# Approximate values from a learned model for real and hypothetical materials

* amorphous SiO2/HfO2 stack with an oxide layer whose cations are 75% boron and 25% barium: ML-r2SCAN (remark: a learned potential made the glass; this method failed a lab check; the HfO2 is largely crystalline) V_th shift -0.684 V